These calculated values have been blurred a little, so none is exact

compound, space group, system, method, remark, result
α-quartz SiO2, P3221, Hf on Si's site next to S on O's site, approximate HSE06 hybrid DFT, -, Eb for neutral pair from neutral constituents (> 0 is attractive) 0.28 eV
monoclinic Ga2O3, -, Ge(Ga)–C(O) center, approximate HSE06 hybrid DFT, -, trap level Et − Ev (+/0) 2.4 eV
HfZrO4, Pc, "W on Hf's site next to Y on Zr's site, an ordered alloy", approximate HSE06 hybrid DFT, some electrons of W_Hf–Y_Zr(-4) may be the host's own; some electrons of W_Hf–Y_Zr(-5) may be the host's own, trap level Et − Ev (4−/5−) 5.16 eV
InGaZnO4, P2/m, "interstitial O next to interstitial O, an ordered alloy", approximate HSE06 hybrid DFT, -, Eb for neutral pair from neutral constituents (> 0 is attractive) -0.16 eV
bcc Nb, -, vacancy-mediated vanadium diffusion on the Nb sublattice, approximate r2SCAN meta-GGA, -, migration barrier for 3D diffusion 1.05 eV
h-BN, P6_3/mmc, v(N)–Mg(B) center, approximate HSE06 hybrid DFT, -, Eb for Mg(B)^{0} + v(N)^{+} ⇌ (Mg(B)–v(N))^{+} (> 0 is attractive) 3.44 eV
monoclinic HfO2, -, Li(i)–C(O) center, approximate HSE06 hybrid DFT, -, Eb for neutral pair from neutral constituents (> 0 is attractive) 2.98 eV
3C-SiC, -, "interstitial Mo diffusion, q=+1, unpaired electrons: 1", approximate r2SCAN meta-GGA, -, migration barrier for 3D diffusion 1.62 eV
zircon-type ZrSiO4, -, "interstitial W diffusion, q=+2, unpaired electrons: 2", approximate r2SCAN meta-GGA, "If the spin changes on the way, to 0 unpaired electrons, the barrier in r2SCAN could be as low as 0.99 eV; If the spin changes on the way, to 0 unpaired electrons, the barrier in HSE06 could be as low as 1.05 eV", migration energy along [0 0 1] 1.35 eV
monoclinic ZrO2, -, La(Zr)–Ga(Zr) center, approximate HSE06 hybrid DFT, the host may rearrange around Ga_Zr–La_Zr(+1); a lower state of Ga_Zr–La_Zr(+1) may be missing; the host may rearrange around Ga_Zr(+1), Eb for Ga(Zr)^{+} + La(Zr)^{0} ⇌ (Ga(Zr)–La(Zr))^{+} (> 0 is attractive) 1.73 eV
diamond cubic Si, Fd-3m, Te(Si)–Bi(Si) center, approximate HSE06 hybrid DFT, -, Eb for Bi(Si)^{+} + Te(Si)^{0} ⇌ (Bi(Si)–Te(Si))^{+} (> 0 is attractive) 0.31 eV
α-Al2O3, R-3c, La(Al)–Hf(Al) center, approximate HSE06 hybrid DFT, Hf_Al–La_Al(+3) may not be converged, trap level Et − Ev (3+/2+) -0.34 eV
hexagonal La2O3, P-3m1, Al on La's site next to N on O's site, approximate HSE06 hybrid DFT, N_O(+4) may not be converged, Eb for Al(La)^{0} + N(O)^{4+} ⇌ (Al(La)–N(O))^{4+} (> 0 is attractive) 1.26 eV
bixbyite Sc2O3, -, Si(Sc)–Mg(Sc) center, approximate HSE06 hybrid DFT, the host may rearrange around Mg_Sc(+1), Eb for Mg(Sc)^{+} + Si(Sc)^{+} ⇌ (Mg(Sc)–Si(Sc))^{2+} (> 0 is attractive) 0.58 eV
fcc Ag, -, diffusion of the Ni(Ag)-v(Ag) complex, approximate r2SCAN meta-GGA, -, migration barrier for 3D diffusion 0.74 eV
diamond-cubic Ge, Fd-3m, v(Ge)–Sb(Ge) center, approximate HSE06 hybrid DFT, -, trap depth Ec − Et (0/−) 0.6 eV
ZnSe, F-43m, "Br migration by the interstitial mechanism, zinc-blende, charge -1", approximate HSE06 hybrid DFT, -, migration barrier for 3D diffusion 1 eV
hexagonal GaN, -, H(i)–P(N) center, approximate HSE06 hybrid DFT, -, Eb for P(N)^{0} + H(i)^{+} ⇌ (P(N)–H(i))^{+} (> 0 is attractive) 0.39 eV
w-AlN, -, v(N)–O(N) center, approximate HSE06 hybrid DFT, -, trap level Et − Ev (2+/+) 3.77 eV
CaF2, Fm-3m, H(i)–O(F) center, approximate HSE06 hybrid DFT, -, Eb for Fermi level in the middle of the gap (> 0 is attractive) 2.99 eV
α-quartz GeO2, -, v(Ge)–Si(Ge) center, approximate HSE06 hybrid DFT, Si_Ge–v_Ge(-4) may not be converged; Si_Ge–v_Ge can rearrange into a lower defect; v_Ge(-4) may not be converged; v_Ge can rearrange into a lower defect, Eb for Si(Ge)^{0} + v(Ge)^{4-} ⇌ (Si(Ge)–v(Ge))^{4-} (> 0 is attractive) -0.57 eV
cubic AlAs, -, v(As)–Te(As) center, approximate HSE06 hybrid DFT, Te_As–v_As can rearrange into a lower defect, Eb for Te(As)^{+} + v(As)^{+} ⇌ (Te(As)–v(As))^{2+} (> 0 is attractive) 0.35 eV
ZB GaAs, -, Si(As)–Si(As) center, approximate HSE06 hybrid DFT, -, trap level Et − Ev (0/−) 0.47 eV
C, Fd-3m, O(C)–N(C) center, approximate HSE06 hybrid DFT, -, Eb for neutral pair from neutral constituents (> 0 is attractive) 4.56 eV
rhombohedral LaAlO3, R-3c, Ca(La)–Ca(La) center, approximate HSE06 hybrid DFT, -, Eb for Ca(La)^{0} + Ca(La)^{0} ⇌ (Ca(La)–Ca(La))^{0} (> 0 is attractive) 0.14 eV
2H-MoS2, P63/mmc, O on S's site next to a vacancy of S, approximate HSE06 hybrid DFT, -, Eb for O(S)^{0} + v(S)^{-} ⇌ (O(S)–v(S))^{-} (> 0 is attractive) -0.12 eV
bixbyite In2O3, Ia-3, v(O)–C(O) center, approximate HSE06 hybrid DFT, C_O–v_O(+8) may not be converged; C_O–v_O(+6) may not be converged; the host may rearrange around C_O–v_O(+8), trap level Et − Ev (8+/6+) 0.63 eV